## tetragonal Ca3Ti6Cu2 (P42nm)
ML-r2SCAN meta-GGA results
interconnect figure of merit ρλ: 25.0 ×10⁻¹⁶ Ω m²

## Ca3Zr3UIn3Fe30 (Pmmm)
ML-r2SCAN meta-GGA results
interconnect figure of merit ρλ: 21.1 ×10⁻¹⁶ Ω m²

## Pr3Fe26Sn5Pt3 (R-3)
ML-r2SCAN meta-GGA results
interconnect figure of merit ρλ: 21.6 ×10⁻¹⁶ Ω m²

## tetragonal ScMgIr4Zn2 (P4/mmm)
ML-r2SCAN meta-GGA results
interconnect figure of merit ρλ: 9.2 ×10⁻¹⁶ Ω m²

## Pd2ZrSb (P63/mmc)
ML-r2SCAN meta-GGA results
interconnect figure of merit ρλ: 16.9 ×10⁻¹⁶ Ω m²

## Ti22CuGe5N16 (Immm)
ML-r2SCAN meta-GGA results
interconnect figure of merit ρλ: 18.0 ×10⁻¹⁶ Ω m²

## tetragonal TiSiCo14 (P4/mmm)
ML-r2SCAN meta-GGA results
interconnect figure of merit ρλ: 12.9 ×10⁻¹⁶ Ω m²

## monoclinic Sr3Cu2Bi4 (C2/m)
ML-r2SCAN+rVV10 results
interconnect figure of merit ρλ: 75 ×10⁻¹⁶ Ω m²

## rhombohedral SrMg2Zn2Al2 (R-3m)
ML-r2SCAN meta-GGA results
interconnect figure of merit ρλ: 20.5 ×10⁻¹⁶ Ω m²

## tetragonal WNi15Mg4 (P4/mmm)
ML-r2SCAN meta-GGA results
interconnect figure of merit ρλ: 19.5 ×10⁻¹⁶ Ω m²

## Co3Ni5Si (Imma)
ML-r2SCAN meta-GGA results
interconnect figure of merit ρλ: 11.4 ×10⁻¹⁶ Ω m²

## trigonal Mn10Fe5Re6Ni9 (P-3m1)
ML-r2SCAN meta-GGA results
interconnect figure of merit ρλ: 25.9 ×10⁻¹⁶ Ω m²